Machine-learning estimates, not calculations

Crystal, Functional, Remark, Work of separation W_sep [J/m²]
film of P6_3/mmc Re (10-10) on P-3m1 TiS2 (0001), ML-predicted r2SCAN+rVV10, this method failed a lab check: work of separation, 2.3
film of Fm-3m Cu (111) on Fm-3m Mg2Sn (110), ML-predicted r2SCAN+rVV10, this method failed a lab check: work of separation, 2
TiAl-ended Ti3AlN (001)–AgMg (110) interface, ML-predicted r2SCAN+rVV10, "this method has passed no lab check, and failed one on pairs that react", 2.1
Cmcm TiSi2(010) on P21/c NdS2(010), ML-predicted r2SCAN+rVV10, this method failed a lab check: work of separation, 1.9
Pnma PdGe(111) on Pnma TiSi(001), ML-predicted r2SCAN+rVV10, -, 2.8
P-3m1 SrMg2As2(0001) on Fm-3m CeO2(111), ML-predicted r2SCAN+rVV10, -, 1
P-3m1 ZrS2(0001) on Fd-3m Ge(111), ML-predicted r2SCAN+rVV10, -, 0.6
film of P6_3/m Nb3S4 (10-10) on R-3c LaCuO3 (11-20), ML-predicted r2SCAN+rVV10, -, 2.6
P-6m2 WC(10-10) on R-3 CaPdF6(11-20), ML-predicted r2SCAN+rVV10, this method failed a lab check: work of separation, 1.3
film of P4/mmm CoPt (001) on P-31m PbSb2O6 (11-20), ML-predicted r2SCAN+rVV10, this method failed a lab check: work of separation, 2.5
film of Fm-3m YH2 (111) on R-3m Sr3V2O8 (0001), ML-predicted r2SCAN+rVV10, this method failed a lab check: work of separation, 0.6
film of Fm-3m Th (110) on Fm-3m K2Te (110), ML-predicted r2SCAN+rVV10, this method failed a lab check: work of separation, 0.6